Output of a DFT surrogate for known or invented materials (not calculations).

HgCs2SiTe4 [#121]
functional: ML-r²SCAN and r²SCAN+rVV10
ion-clamped dielectric constant: 6.3